Rb₃Cd₂PbF₉ in P3̄m1, No. 164 by ML-r²SCAN → hole mass 1.2 m₀
Mg₃Ir₂₀P₆ in Fm3̄m, No. 225 by ML-r²SCAN → mean linear CTE at 300 K 8 ppm/°C
junction between KₓAg₁₋ₓTaO₃ (x = 0.5) and PbTiₓGe₁₋ₓO₃ (x = 0.5), pseudomorphic on NaNbO₃(001) by an ML model of a dielectric-dependent hybrid + SOC (remark: this method failed a lab check) → valence band offset ΔEv (positive if lower in the second layer) -0.7 eV
platinum (001) in contact with zinc oxide (101̄0) by ML-r2SCAN+rVV10 with HSE06 band edges → barrier height ΦBn 0.7 eV